Throughout this document, values are a machine-learned model's estimates of what the named functional would produce, not calculations or measurements. Some random noise has been added.

The surrogate r2SCAN number for the interface segregation energy of the PtSn2/Si(001) interface with one Na atom in an interstitial position (remark: an idealized interface) is -1.7 eV.
Surrogate r2SCAN | a single Mn interstitial at an interface site in the amorphous Ga0.7La0.3O1.5/Si(001) stack (remark: an idealized interface; a learned potential made the glass) | segregation energy | 0.3 eV
We consider S at a site normally held by Si placed at the alpha-FeSi2-on-SiGe(001) interface (remark: an idealized interface), for which the surrogate r2SCAN interfacial dopant segregation energy is about -1.7 eV.
As for an interstitial C atom located at the Ge(110)/IrGe (MnP type) boundary (remark: an idealized interface), the minimum segregation energy (interface minus semiconductor interior, at the most favourable site) with surrogate r2SCAN comes out at -2.3 eV.
The surrogate r2SCAN functional places the segregation energy (minimum dopant energy over interface sites minus its energy within the semiconductor) for the amorphous TaYO4/Si(001) interface with Na at an interstitial site (remark: an idealized interface; a learned potential made the glass) at -2.3 eV.
The short answer is that the surrogate r2SCAN segregation energy (final minus initial energy as the dopant leaves the semiconductor interior for the best interface site) for O at an interstitial site at the Al (fcc)/Ge(111) interface (remark: an idealized interface) is about -2.6 eV.
The segregation energy for the Mo interstitial where amorphous Ta0.9Nb0.1O2.5 meets Si(001) (remark: an idealized interface; a learned potential made the glass), according to surrogate r2SCAN, is about 0.2 eV.
The table lists the surrogate r2SCAN segregation energy (negative when the best interface site is more stable than a site inside the semiconductor) for substitutional Sn on the Si site where Cr meets Si(001) (remark: an idealized interface) as -0.3 eV.
What does surrogate r2SCAN give for the bulk-to-interface segregation energy of a single Bi atom replacing Si at the interface of HfH2 on Si(001) (remark: an idealized interface)? -0.9 eV.
With surrogate r2SCAN, the best-site segregation energy for an interstitial Ti atom at the junction of YSi (CrB type) and SiGe(110) (remark: an idealized interface) is -1.55 eV.
System: Mo at an interstitial site at an interface site in the ScGe/Si(001) stack (remark: an idealized interface); functional: surrogate r2SCAN; dopant segregation energy (best interface site relative to the semiconductor interior, negative if the interface is preferred): -2.71 eV.
